AlGaAs (Al content 56.25%)/AlP interface, coherently strained to (001)-oriented GaAs
functional: ML-HSE06+SOC
remark: this method failed a lab check
electron barrier from the first layer into the second: -0.67 eV

Si$_{0.25}$Ge$_{0.71875}$Sn$_{0.03125}$/Ge interface, coherently strained to (001)-oriented GaAs
functional: ML-HSE06+SOC
remark: this method failed a lab check
electron barrier from the first layer into the second: 0.00 eV

In$_{0.4375}$Al$_{0.3125}$Ga$_{0.25}$Sb/Cd$_{0.0625}$Mg$_{0.9375}$S$_{0.5}$Te$_{0.5}$ interface, coherently strained to (001)-oriented InP
functional: ML-HSE06+SOC
remark: this method failed a lab check
electron barrier from the first layer into the second: 0.31 eV

GaAsSb (Sb content 31.25%)/InAlAs (In content 31.25%) interface, coherently strained to (001)-oriented GaP
functional: ML-HSE06+SOC
remark: this method failed a lab check
electron barrier from the first layer into the second: -0.25 eV

In$_{0.375}$Ga$_{0.625}$As$_{0.8125}$Sb$_{0.1875}$/In$_{0.25}$Al$_{0.125}$Ga$_{0.625}$As interface, coherently strained to (001)-oriented InP
functional: ML-HSE06+SOC
remark: this method failed a lab check
electron barrier from the first layer into the second: 0.13 eV

CdSe/CdSSe (Se content 37.5%) interface, coherently strained to (001)-oriented InP
functional: ML-HSE06+SOC
remark: this method failed a lab check
electron barrier from the first layer into the second: 0.07 eV

GaAs0.25P0.75/AlAs0.125P0.4375Sb0.4375 on Al0.375Ga0.625P(001)
functional: ML-HSE06+SOC
remark: this method failed a lab check
electron barrier from the first layer into the second: -0.70 eV

InGaAs (In content 43.75%)/Hg$_{0.6875}$Zn$_{0.125}$Cd$_{0.1875}$S interface, coherently strained to (110)-oriented InP
functional: ML-HSE06+SOC
remark: this method failed a lab check
electron barrier from the first layer into the second: -0.47 eV